A fitted model's guesses for materials that may not exist

We ran ML-r²SCAN+rVV10 on tetragonal MgAl2Te4 (I-42m, no. 121) and found that its phonon band center is 169 1/cm. When orthorhombic Sr10In3Ga2Bi5S25 (Cmc21, no. 36) is calculated with ML-r²SCAN+rVV10, the phonon band center is 169 1/cm. We ran ML-r²SCAN+U on rhombohedral Tl2Nb6ScCl18 (R-3, no. 148) and found that its phonon band center is 186 1/cm. We ran ML-DFT (r2SCAN) on cubic Pt3FeSe4 (P-43m, no. 215) and found that its phonon band center is 149 1/cm. We ran ML-DFT (r2SCAN) on Ba2P6O11 (P1) and found that its phonon band center is 424 1/cm. We ran ML-DFT (r2SCAN) on orthorhombic SrMg2Zr2O7 (Imm2, no. 44) and found that its phonon band center is 343 1/cm. When rhombohedral Zn5RhO8 (R-3m, no. 166) is calculated with ML-r²SCAN+U, the phonon band center is 321 1/cm. When Rh2AgZn3 (P4/mmm) is calculated with ML-DFT (r2SCAN), the phonon band center is 153 1/cm. When monoclinic CdSe2O6F2 (P21/c, no. 14) is calculated with ML-r²SCAN+rVV10, the phonon band center is 373 1/cm. We ran ML-DFT (r2SCAN) on monoclinic BaW(SeO3)2 (C2/c, no. 15) and found that its phonon band center is 326 1/cm. We ran ML-DFT (r2SCAN) on tetragonal NdBe2P2 (I4/mmm, no. 139) and found that its phonon band center is 310 1/cm. We ran ML-DFT (r2SCAN) on monoclinic Ba3CaMg4F16 (Cm, no. 8) and found that its phonon band center is 259 1/cm. We ran ML-DFT (r2SCAN) on rhombohedral SrMgSe2 (R-3m, no. 166) and found that its phonon band center is 139 1/cm. We ran ML-DFT (r2SCAN) on Rb6Na2LiP3O12 (Cmc21) and found that its phonon band center is 364 1/cm. When In5Sn7 (I4mm) is calculated with ML-DFT (r2SCAN), the phonon band center is 73.9 1/cm. When triclinic ZnIn4Fe2S7 (P1, no. 1) is calculated with ML-DFT (r2SCAN), the phonon band center is 187 1/cm.